Estimates, from a fitted model

For each compound: ML-estimated enthalpy of formation [eV/atom]; ML-estimated volume per atom [Å³ per atom]; ML-estimated highest phonon frequency [meV]; ML-estimated Debye θ [K]
KHIrS3 = -0.63, 20.5, 153, 220
Li5Si3 = -0.24, 15.78, 62.7, 550
GdIO = -2.96, 24.6, 59.8, 200
BiS0.94Se0.06I = -0.40, 30.1, 35.4, 140
Li2Sc4CF10 = -3.61, 12.00, 93.7, 500
RuBr4O12 = -0.13, 15.40, 116, 220
Ca2NiMoO6 = -2.51, 11.38, 99.5, 510
LuPdSi3 = -0.64, 16.94, 50.0, 360
Nb1.87Al2.13 = -0.39, 16.53, 54.5, 450
Li2N2O4 = -1.00, 11.09, 171, 360
Tb2TeO6 = -2.85, 13.26, 93.4, 420
CsC3S3ClO7 = -1.10, 18.49, 202, 200
Ca5Ce3Cu4O15 = -2.73, 12.74, 81.1, 440
CsAs3 = -0.32, 36.0, 38.9, 130
SrSb3 = -0.55, 31.3, 20.5, 180
CeSn4 = -0.48, 26.7, 19.8, 200
P4_12_12 TeF2 = -1.67, 18.09, 61.5, 200
CsNaO = -1.33, 21.7, 42.2, 200
Ir(SeO4)2 = -0.67, 13.81, 119, 280
ZrTl = -0.28, 22.2, 20.9, 250
EuTi6N9 = -1.58, 10.57, 96.3, 650
Sr3N2 = -0.70, 22.8, 52.8, 290
Ag2SnPtS4 = -0.35, 21.8, 44.5, 190
Mn3Cr2Br6Cl6 = -1.30, 25.2, 42.3, 190